Approximate values from a learned model for materials that may not exist (not simulated directly)

We ran ML-r2SCAN meta-GGA on Rh4CoGe2 in R-3m and found that its plasma frequency is 4.13 eV.
We ran ML-r2SCAN+U on Cr4Ti5TbLa2O20 in Cm (remark: 4f levels left out) and found that its estimated VBM–CBM gap is 1.13 eV.
When glassy (GeO2)0.851(SiO2)0.123(La2O3)0.026 is calculated with ML-r2SCAN+rVV10 (remark: a learned potential made the glass), the energy of formation ΔEf is -1.96 eV per atom.
When P8H20N6BBi2 in P-1 is calculated with ML-r2SCAN+rVV10, the formation energy per atom is -0.25 eV per atom.
We ran ML-r2SCAN meta-GGA on glassy (La2O3)0.392(TiO2)0.462(Lu2O3)0.146 (remark: a learned potential made the glass) and found that its low-frequency dielectric constant is 22.3.
When Cu3Al on top of a-ZrO2 is calculated with ML-r2SCAN meta-GGA (remark: a learned potential made the glass; this method failed a lab check), the WF_eff is 3.96 eV.
When glassy (SiO2)0.789(TiO2)0.158(Li2O)0.053 is calculated with ML-r2SCAN+rVV10 (remark: a learned potential made the glass), the density is 2.40 g/cm^3.
We ran ML-r2SCAN on a learned potential's paths on vacancy-mediated vanadium self-diffusion in A15 AlV3 (path: the easiest) and found that its E_mig is 0.54 eV.
When Sn4Al7Mg4Cs15O30 in Cc is calculated with ML-r2SCAN meta-GGA, the high-frequency dielectric constant ε∞ (r2SCAN) is 2.95.
We ran ML-HSE06 hybrid DFT on the O_i defect in PdS2O5 in C2/c (remark: further charges may be stable) and found that its (-/0) thermodynamic transition level above the valence band edge is 1.48 eV.
We ran ML-r2SCAN+rVV10 on YbPd(110) (Pm-3m) covered by AuSn4(010) (Ccce) (remark: this method failed a lab check) and found that its W_sep is 1.83 J m⁻².
We ran ML-r2SCAN+rVV10 with HSE06 band edges on an YB6(110) (Pm-3m)/PtS2(0001) (P-3m1) stack (remark: this method failed a lab check) and found that its n-type barrier height is 0.58 eV.